Approximate values from a learned model for materials that may not exist (not first-principles results).

We ran ML-HSE06 hybrid DFT on the (112) surface of Be5H2Se4 (I41md) (from the bulk band edges) and found that its ionization energy is 6.42 eV. We ran ML-r2SCAN+rVV10 on the (0 0 1) surface of CsLiAl3SbTe4 (Pmm2, #25) (from the bulk band edges) and found that its ionization energy is 2.06 eV. When the (1 0 0) surface of FeTiSbO6 (P42nm, #102) (from the bulk band edges) is calculated with ML-HSE06 hybrid DFT, the ionization energy is 9.00 eV. We ran ML-HSE06 hybrid DFT on the (1 1 0) surface of Ho4O4(BO3)Cl (P21/c, #14) (from the bulk band edges) (remark: 4f levels left out) and found that its ionization energy is 7.33 eV. When the (20-21) surface of K2NaAs (P63/mmc) (from the bulk band edges) is calculated with ML-HSE06 hybrid DFT, the ionization energy is 2.41 eV. We ran ML-HSE06 hybrid DFT on the (1 0 0) surface of BaCaTa2O7 (Immm, #71) (from the bulk band edges) and found that its ionization energy is 6.21 eV. We ran ML-r2SCAN+rVV10 on the (10-110) surface of TlTmS2 (R-3m, #166) (from the bulk band edges) (remark: 4f levels left out) and found that its ionization energy is 4.70 eV. We ran ML-HSE06 hybrid DFT on the (0 0 1) surface of LuAM (Lu4Al2O9) (from the bulk band edges) and found that its ionization energy is 6.78 eV. When the (1 1 0) surface of GaB26As27 (F-43m, #216) (from the bulk band edges) is calculated with ML-r2SCAN+rVV10, the ionization energy is 5.12 eV. When the (2 1 0) surface of Li2ZnSiS4 (Pmn21, #31) (from the bulk band edges) is calculated with ML-HSE06 hybrid DFT, the ionization energy is 6.82 eV. When the (1 0 1) surface of Sr3CO5 (P4/ncc, #130) (from the bulk band edges) is calculated with ML-HSE06 hybrid DFT, the ionization energy is 5.64 eV. We ran ML-HSE06 hybrid DFT on the (0 1 0) surface of Sr4Pt3O10 (Cmce, #64) (from the bulk band edges) and found that its ionization energy is 3.97 eV. We ran ML-r2SCAN meta-GGA on the (1 0 1) surface of Mg3(OH)2F4 (Pnnm, #58) (from the bulk band edges) and found that its ionization energy is 7.48 eV. We ran ML-r2SCAN+U on the (11-26) surface of CuNi2AsO6 (R3) (from the bulk band edges) and found that its ionization energy is 6.50 eV. When the (1 1 2) surface of ordered Cd0.5Zn0.5S (P-4m2, #115) (from the bulk band edges) is calculated with ML-HSE06 hybrid DFT, the ionization energy is 6.63 eV. When the (0001) surface of RbScS2 (R-3m) (from the bulk band edges) is calculated with ML-HSE06 hybrid DFT, the ionization energy is 1.85 eV. We ran ML-HSE06 hybrid DFT on the (3-1-24) surface of Na2HfO3 (R-3, #148) (from the bulk band edges) and found that its ionization energy is 6.07 eV. We ran ML-r2SCAN+rVV10 on the (1 0 0) surface of Ga2S7 (P21/c, #14) (from the bulk band edges) and found that its ionization energy is 6.01 eV. When the (10-14) surface of Sr4NiO6 (R-3c, #167) (from the bulk band edges) is calculated with ML-r2SCAN+U, the ionization energy is 3.80 eV. We ran ML-r2SCAN meta-GGA on the (11-4) surface of BeAl4S7 (C2) (from the bulk band edges) and found that its ionization energy is 6.94 eV. When the (100) surface of Ba2NiMoO6 (I4/m) (from the bulk band edges) is calculated with ML-HSE06 hybrid DFT, the ionization energy is 6.83 eV. When the (1 1 2) surface of CuTa13O33 (C2/m, #12) (from the bulk band edges) is calculated with ML-HSE06 hybrid DFT, the ionization energy is 6.96 eV. When the (1 0 0) surface of Th3InGa7Sb12 (F-43m, #216) (from the bulk band edges) is calculated with ML-r2SCAN+rVV10, the ionization energy is 4.47 eV. When the (11-22) surface of MgZnNiF6 (P-31c, #163) (from the bulk band edges) is calculated with ML-HSE06 hybrid DFT, the ionization energy is 9.63 eV.